ML-HSE06 on a learned potential's paths predicts that Mg diffusion via vacancies in KMgAsO<sub>4</sub> in Pc (ion charge: 2, path: the easiest) has a migration barrier E<sub>m</sub> of 1.15 eV.

ML-r²SCAN on a learned potential's paths predicts that V migration by the vacancy mechanism in V5As in Cmmm (path: the easiest) has a migration barrier E<sub>m</sub> of 0.77 eV.

ML-r²SCAN+rVV10 on a learned potential's paths gives O migration by the vacancy mechanism in K2Pa2SnGeO10 in C2/c (path: the easiest) a migration barrier E<sub>m</sub> of 0.75 eV.

ML-r²SCAN+rVV10 on a learned potential's paths gives Sc diffusion via vacancies in Ag<sub>2</sub>ScGaS<sub>4</sub> in I-4 (ion charge: 2, path: the easiest) a migration barrier E<sub>m</sub> of 0.86 eV.